Machine-learning estimates for materials that may not exist:

We ran ML-r²SCAN+rVV10 on Cs₂ReSe₂Te (C2/m, No. 12) and found that its conduction-band effective mass is 3.5 mₑ.
We ran ML-r²SCAN on BaMnF6 (P-1) and found that its conduction-band effective mass is 6.4 mₑ.
We ran ML-HSE06 with spin-orbit coupling where it matters on the bismuth platinum scandium oxide BiPtScO₆ (P4₂nm, No. 102) and found that its conduction-band effective mass is 0.46 mₑ.
We ran ML-r²SCAN+U+rVV10 on the potassium strontium cobalt hydride KSrCoH₅ (C2/c, No. 15) and found that its conduction-band effective mass is 1.43 mₑ.
When Rb₂(HF)(BF₄)F (Cm, No. 8) is calculated with ML-r²SCAN, the conduction-band effective mass is 0.61 mₑ.
We ran ML-r²SCAN on HfZr7Mo16O64 (C2/m) and found that its conduction-band effective mass is 1.53 mₑ.
When KLu(SO4)2 (R-3) is calculated with ML-r²SCAN, the conduction-band effective mass is 0.59 mₑ.
When NaCd₅BiTePbS₇ (P2₁/c, No. 14) is calculated with ML-r²SCAN+rVV10, the conduction-band effective mass is 0.32 mₑ.